ML estimates (not simulated directly):

Formula, Space group, Method, States at Fermi level with spin-orbit coupling [per eV per atom]
La4Cu3Ge, Pmm2, ML-DFT-r2SCAN, 0.79